These calculated values have been blurred a little, so none is exact

- monoclinic ZrO2, Nb substituting for Zr as a nearest neighbour of Si occupying one Zr site: approximate HSE06 (+2/+1) level measured from the valence band maximum 0.74 eV
- baddeleyite-type HfO2, Ba on the Hf sublattice in the first coordination shell of Si substituting for Hf: approximate HSE06 (remark: the host may rearrange around Ba_Hf–Si_Hf(0)) 0/-2 transition level relative to the CBM (downward) 3.78 eV
- ZB GaAs, As vacancy paired with a H_i interstitial: approximate HSE06 (remark: v_As–H_i can rearrange into a lower defect; v_As can rearrange into a lower defect) binding energy (Fermi level at mid-gap) 1.31 eV
- crystalline InGaZnO4, with Ga and Zn ordered in rows, Sn in place of one In atom next to a W atom occupying an In site: approximate HSE06 binding energy (positive if they attract) (between neutral defects) -0.46 eV
- quartz (SiO2) (P3221), Zr on Si's site next to Zr on Si's site: approximate HSE06 charge-neutral pair binding energy -0.4 eV
- Hf0.5Zr0.5O2 in hafnia's polar orthorhombic form, with Hf and Zr in alternate (001) planes, Mg substituting for Hf and Y substituting for Zr on neighbouring sites: approximate HSE06 ε(-1/-3) referenced to the valence band edge 1.21 eV
- 3C-SiC, Al on Si's site next to interstitial H: approximate HSE06 (remark: Al_Si(0) may not be converged) neutral binding energy 3.2 eV
- theta-Al2O3 (C2/m), Hf in place of one Al atom next to a N atom occupying an O site: approximate HSE06 defect-pair binding energy for Hf_Al(+1) + N_O(-1) → Hf_Al–N_O(0) 1.11 eV
- diamond cubic Si (Fd-3m), Al on Si's site next to a vacancy of Si: approximate HSE06 transition level for +1/0 relative to the VBM 0.58 eV